ML-r2SCAN+rVV10, quasi-harmonic to first order gives La5Y10Bi9As6 in Cm a r²SCAN orientation-averaged coefficient of linear thermal expansion at room temperature of 10.3 10⁻⁶/K.
ML-r2SCAN+rVV10 with HSE06 band edges predicts that I replacing Te (I(Te)) in Rb2Pb2Te3 in Pnma (Δμ at the growth limit of lowest defect ΔHf) (remark: further charges may be stable) has a ΔHf (EF = E_VBM + Eg/2) of 0.37 eV.
ML-r²SCAN predicts that CaRh6B4 in P6/mmm has a formation energy of -0.53 eV per atom.
ML-r2SCAN and r2SCAN+rVV10 predicts that Ba3HfS5 in I4/mcm has a high-frequency dielectric constant ε∞ of 5.26.
ML-r²SCAN gives largely disordered LuZr on amorphous ZrO2 with 2 O/nm² between them (remark: a learned potential made the glass; this method failed a lab check) an effective workfunction Φ_eff of 3.46 eV.
ML-HSE06 gives Cr replacing Mg (Cr(Mg)) in Mg2HfO4 in C2/m (remark: further charges may be stable) a charge-state transition level (0/1-) referenced to the VBM of 5.01 eV.
ML-r2SCAN+rVV10 gives MnTa2Se5 in Cmcm a K0 of 39.4 GPa.
ML-r²SCAN gives a (110)-oriented surface of MgGa2GeN4 in I4mm an ionisation energy of 5.22 eV.
ML-r2SCAN+rVV10 with HSE06 band edges gives AlN(10−10) with an Ir(001) overlayer a φBn of 3.44 eV.
ML-r2SCAN+rVV10 predicts that InSe(0001) (P-6m2) on BaTe2(112), fit 3 (remark: this method failed a lab check) has a work of interfacial separation of 0.29 J/m2.
ML-DD-RSH-CAM gives Zr replacing La (Zr(La)) in La2ZnO4 in Cmce (remark: further charges may be stable) a charge-state transition level (1+/0) referenced to the VBM of 4.33 eV.
ML-DD-RSH-CAM with spin-orbit coupling predicts that Hg2SiS4 in I-4 has an estimated band gap of 2.51 eV.
ML-r²SCAN gives InBi deposited on 4H-SiC(000-1) an interfacial energy of 1.85 J/m2.
ML-r2SCAN+rVV10 predicts that Ti2Se(VSe4)2·2H2O in P-1 has a G-modulus of 11.4 GPa.
ML-r²SCAN predicts that Pr2Ni2Si in P4/mbm has a plasma frequency ωp of 3.51 eV.
ML-r²SCAN gives CaNi2RhSi in P4/mmm a K0 of 136 GPa.